crystal & theory & remark & result \\
\hline
InPSb (Sb content 93.75%)–CdTe heterointerface, strained to CdTe (001) & ML-HSE06+SOC & this method failed a lab check & CBO (CdTe relative to InP$_{0.0625}$Sb$_{0.9375}$) 0.52 eV \\
InAlP (In content 6.25%)–Al$_{0.25}$Ga$_{0.75}$As$_{0.0625}$P$_{0.9375}$ heterointerface, strained to In$_{0.125}$Ga$_{0.875}$As (001) & ML-HSE06+SOC & this method failed a lab check & CBO (Al$_{0.25}$Ga$_{0.75}$As$_{0.0625}$P$_{0.9375}$ relative to In$_{0.0625}$Al$_{0.9375}$P) 0.21 eV \\
InP–Hg$_{0.4375}$Mg$_{0.5625}$S$_{0.8125}$Se$_{0.1875}$ heterointerface, strained to Hg$_{0.3125}$Cd$_{0.6875}$S (001) & ML-HSE06+SOC & this method failed a lab check & CBO (Hg$_{0.4375}$Mg$_{0.5625}$S$_{0.8125}$Se$_{0.1875}$ relative to InP) -0.19 eV \\
GaSb–In$_{0.375}$Al$_{0.1875}$Ga$_{0.4375}$Sb heterointerface, strained to In$_{0.75}$Ga$_{0.25}$As (001) & ML-HSE06+SOC & this method failed a lab check & CBO (In$_{0.375}$Al$_{0.1875}$Ga$_{0.4375}$Sb relative to GaSb) -0.02 eV \\
In$_{0.125}$Ga$_{0.875}$As$_{0.6875}$P$_{0.3125}$–Ge heterointerface, strained to Al$_{0.5625}$Ga$_{0.4375}$As (110) & ML-HSE06+SOC & this method failed a lab check & CBO (Ge relative to In$_{0.125}$Ga$_{0.875}$As$_{0.6875}$P$_{0.3125}$) -0.05 eV \\
ZnCdSe (Zn content 37.5%)–Al$_{0.8125}$Ga$_{0.1875}$As$_{0.3125}$Sb$_{0.6875}$ heterointerface, strained to GaAs (110) & ML-HSE06+SOC & this method failed a lab check & CBO (Al$_{0.8125}$Ga$_{0.1875}$As$_{0.3125}$Sb$_{0.6875}$ relative to Zn$_{0.375}$Cd$_{0.625}$Se) 0.41 eV \\
AlPSb (Sb content 75%)–GaAsSb (Sb content 87.5%) heterointerface, strained to InP (110) & ML-HSE06+SOC & this method failed a lab check & CBO (GaAs$_{0.125}$Sb$_{0.875}$ relative to AlP$_{0.25}$Sb$_{0.75}$) 0.03 eV \\
GaAsSb (Sb content 56.25%)–InAlAs (In content 68.75%) heterointerface, strained to AlSb (001) & ML-HSE06+SOC & this method failed a lab check & CBO (In$_{0.6875}$Al$_{0.3125}$As relative to GaAs$_{0.4375}$Sb$_{0.5625}$) -0.05 eV \\
ZnSeTe (Te content 12.5%)–InGaP (In content 87.5%) heterointerface, strained to InP (110) & ML-HSE06+SOC & this method failed a lab check & CBO (In$_{0.875}$Ga$_{0.125}$P relative to ZnSe$_{0.875}$Te$_{0.125}$) -0.18 eV \\
In0.75Ga0.25As/In0.5Al0.4375Ga0.0625As0.875Sb0.125 on GaSb(001) & ML-HSE06+SOC & this method failed a lab check & CBO (In$_{0.5}$Al$_{0.4375}$Ga$_{0.0625}$As$_{0.875}$Sb$_{0.125}$ relative to In$_{0.75}$Ga$_{0.25}$As) 0.53 eV \\
AlGaSb (Al content 75%)–In$_{0.625}$Ga$_{0.375}$P$_{0.5}$Sb$_{0.5}$ heterointerface, strained to Al$_{0.1875}$Ga$_{0.8125}$Sb (110) & ML-HSE06+SOC & this method failed a lab check & CBO (In$_{0.625}$Ga$_{0.375}$P$_{0.5}$Sb$_{0.5}$ relative to Al$_{0.75}$Ga$_{0.25}$Sb) -0.92 eV \\
Zn$_{0.3125}$Cd$_{0.25}$Mg$_{0.4375}$S–AlAsP (P content 12.5%) heterointerface, strained to AlP (001) & ML-HSE06+SOC & this method failed a lab check & CBO (AlAs$_{0.875}$P$_{0.125}$ relative to Zn$_{0.3125}$Cd$_{0.25}$Mg$_{0.4375}$S) -0.05 eV \\